Formula	Symmetry	Theory	Remark	Result
tetragonal TaRu(101) grown on trigonal Ge2Sb2Te5(0001)	-	ML-r2SCAN+rVV10	this method failed a lab check	work of separation 1.78 J/m²
Ac4La4YSc5Ga2O24	P-1	ML-r2SCAN	-	electronic permittivity by r2SCAN 4.51